Predictions of a model fitted to DFT for real and hypothetical materials

InZnF$_5$ (C2/c) was studied in ML-r2SCAN meta-GGA, where its static dielectric constant equals 7.9.
Within ML-r2SCAN meta-GGA, Zn$_3$CuSc$_6$ (P2$_1$/m) is found to have a resistivity at 300 K of 155 μΩ cm.